Machine-learning estimates, not calculations

compound & symmetry & case & functional & remark & result \\
\hline
wurtzite GaN & - & interstitial Co next to interstitial Cr & ML-HSE06 & shallow levels aren't counted & CBM-referenced depth of ε(+5/+4) 3.04 eV \\
theta-Al2O3 & C2/m & nearest-neighbor pair of an extra, interstitial carbon atom and nitrogen at an oxygen site & surrogate HSE06 & shallow levels aren't counted & energy of the +3/+2 transition below the conduction band bottom 6.46 eV \\
monoclinic HfO2 & P21/c & sodium interstitial beside iron on the hafnium site & surrogate HSE06 & shallow levels aren't counted & CBM-referenced depth of ε(+2/+1) 5.28 eV \\
zincite (ZnO) & - & V_Zn-Ni_i pair & ML-predicted HSE06 & shallow levels aren't counted & distance of the +1/0 level below the conduction band 2.1 eV \\
bixbyite Sc2O3 & - & Ta_Sc substitution beside substitutional La on the Sc sublattice & ML-HSE06 & shallow levels aren't counted & distance of the -1/-2 level below the conduction band 0.27 eV \\
diamond cubic Si & - & nearest-neighbor pair of gold on the silicon site and gold substituting for silicon & ML-HSE06 & shallow levels aren't counted & transition level below conduction band (0/-1) 0.47 eV \\
zinc-blende InP & - & Na interstitial and K occupying one In site side by side & ML-predicted HSE06 & shallow levels aren't counted & distance of the 0/-1 level below the conduction band 1.07 eV \\
β-Si3N4 & - & Ga on N's site next to a vacancy of N & ML-HSE06 & shallow levels aren't counted & +1/0 level below the conduction band minimum 3.49 eV \\
4H-SiC & - & Bi_Si-P_C pair & ML-predicted HSE06 & shallow levels aren't counted & ε(+2/0) measured down from the conduction band edge 1.34 eV \\
bixbyite In2O3 & - & Cu on In's site next to Zr on In's site & ML-estimated HSE06 & shallow levels aren't counted & distance of the 0/-1 level below the conduction band 1.16 eV \\